Estimates, from a fitted model

Columns: ML-estimated highest optical phonon frequency [cm⁻¹]; ML-estimated formation enthalpy [eV/atom]; ML-estimated bulk modulus B [GPa]; ML-estimated average atomic volume [Å³]; ML-estimated rigidity [GPa]
ZrCuGe2: 259 -0.55 124 16.54 72
Fe2Ge13Te7Se9: 233 -0.24 39.4 24.5 19
Lu9Ta2In3O23: 785 -3.36 164 12.76 77
Ba3AsCl3O4: 815 -2.65 40.3 22.2 18
BaHfF6 (barium hexafluorohafnate): 577 -4.14 50 14.55 25
S3W: 524 -0.53 27.6 21.4 20
CaCrS6F2: 604 -1.32 25.4 20.4 15
Ag2GeF6 (silver hexafluorogermanate): 635 -2.02 42.1 13.98 11
AgGaN: 625 -0.07 120 13.68 56
HoSc3B4O12: 1356 -3.37 164 10.66 67
CoPb2SeO6: 844 -1.15 62 14.34 26
CsNbGe3N6: 968 -0.47 110 14.86 66
Na3InMoN4: 895 -0.41 61 15.29 31
YSb3Os: 226 -0.51 97 23.3 50
La2Li0.27Cu0.73O4 (I4/mmm): 653 -3.02 126 13.65 62
Tb2Tl6Cu3Br18: 230 -1.13 17.5 30.9 8
La0.66Pb0.34MnO3: 630 -2.55 138 12.03 72
BaCdF4 (I41/a): 401 -3.28 57 16.49 22
Mo1.5Te0.5Se4: 351 -0.46 33.9 23.2 20
ErRhPb5: 162 -0.32 59 26.0 18
IrPbO4: 715 -0.89 94 13.52 35
Ba2Be(VO4)2: 1009 -2.97 70 14.62 34
N3AuO: 1923 0.37 14.3 15.42 7.5
Rb2PdC4N4: 2354 -0.12 14.4 21.6 6.6